Fe3Ni9Cl15O4F5 (P-1) was studied in ML-r2SCAN+U, where its energy separation to the next valence band of the same spin equals 0.041 eV.
AgNpO₈P₂ (P3̄) was studied in ML-r²SCAN, where its energy separation to the next valence band of the same spin equals 0.032 eV.
Within ML-r2SCAN+U+rVV10, B₂MnO₆Sn₂ (C2/m) is found to have an energy separation to the next valence band of the same spin of 0.246 eV.
Within ML-r2SCAN+U, As₂Ba₂MnO₆ (C2/m) is found to have an energy separation to the next valence band of the same spin of 0.216 eV.